ZnSiAsP (Cc, monoclinic), niobium-for-silicon substitution
functional: ML-r2SCAN with HSE06 band edges
remark: further charges may be stable
transition level above valence band (+1/0): 0.56 eV

Ni3Fe3O8 (Imma, orthorhombic)
functional: ML-r2SCAN+U
shear modulus: 70 GPa

LaYNiO5 (P-3m1, trigonal)
functional: ML-r2SCAN+U and HSE06
electronic permittivity: 5.74

amorphous SiO2-P2O5-SrO (molar ratio 74.3:14.3:11.4)
functional: ML-r2SCAN with HSE06's shift
remark: a learned potential made the glass; this method failed a lab check
predicted Tauc gap: 7.29 eV

crystalline HfNb on amorphous ZrO2
functional: ML-DFT (r2SCAN)
remark: a learned potential made the glass
unrelaxed work of separation: 4.11 J/m²

Y3F8 (P21/c)
functional: ML-r2SCAN+rVV10 and HSE06
electronic permittivity: 2.67

NaCu2Mo2O10H3 (C2/m, monoclinic), (001) facet, from the bulk band edges
functional: ML-r2SCAN+U
ionization potential: 6.86 eV

Ta2TiV2Mo3 (Pa-3, cubic)
functional: ML-DFT (r2SCAN)
bulk modulus: 209 GPa